At the ML-DFT-r2SCAN level, BaAu4F12 [Im-3m] shows an interband ε2 (5 eV) of 0.86.